Machine-learning estimates, not calculations

TiGa3(112)/KF(100) interface / surrogate r2SCAN+rVV10 (remark: this method failed a lab check: work of separation) / work of separation per unit area: 0.6 J/m2
Cu(001) on an Al-ended Ti2AlC(0001) substrate / surrogate r2SCAN+rVV10 (remark: this method has passed no lab check, and failed one on pairs that react) / interface separation energy: 3.4 J/m2
YGe(111)/Na(110) interface / surrogate r2SCAN+rVV10 / work of separation per unit area: 0.8 J/m2
UO3(100)/Ba2MgWO6(100) interface / surrogate r2SCAN+rVV10 / work of separation per unit area: 2 J/m2
TiSi2(001) (Fddd)/tetragonal MoO2(101) interface / surrogate r2SCAN+rVV10 / work of separation per unit area: 2.8 J/m2
TaAs(001)/HfRu(110) interface / surrogate r2SCAN+rVV10 / work of separation per unit area: 4.1 J/m2
PtSn(10-10)/SrNb4O6(001) interface / surrogate r2SCAN+rVV10 / work of separation per unit area: 1.4 J/m2
P4/nmm TaMoN(001) on P-62m CaP(10-10) / surrogate r2SCAN+rVV10 (remark: this method failed a lab check: work of separation) / work of separation per unit area: 1.4 J/m2
Ta3S2(010)/CaPdF6(01-12) interface / surrogate r2SCAN+rVV10 (remark: this method failed a lab check: work of separation) / work of separation per unit area: 0.5 J/m2
Pm-3m LaB6(111) on Pna21 ZnCl2(110) / surrogate r2SCAN+rVV10 (remark: this method failed a lab check: work of separation) / work of separation per unit area: 0.7 J/m2
Ru7B3(10-10)/Ta2C(10-10) interface / surrogate r2SCAN+rVV10 / work of separation per unit area: 6 J/m2
LaCu2(10-11)/Pd7Se2(10-1) interface / surrogate r2SCAN+rVV10 / work of separation per unit area: 3 J/m2
Ti8C5(01-12)/PbF2(110) interface / surrogate r2SCAN+rVV10 (remark: this method failed a lab check: work of separation) / work of separation per unit area: 1.5 J/m2
Pm-3m ZrRu(111) on Fd-3m C(111) / surrogate r2SCAN+rVV10 (remark: this method failed a lab check: work of separation) / work of separation per unit area: 5.5 J/m2
P-62m Pd2Si(10-10) on P-1 HfZrO4(101) [baddeleyite (-101)] / surrogate r2SCAN+rVV10 (remark: this method failed a lab check: work of separation) / work of separation per unit area: 1.7 J/m2
Co2FeAl(111)/YSF(0001) interface / surrogate r2SCAN+rVV10 (remark: this method failed a lab check: work of separation) / work of separation per unit area: 1.1 J/m2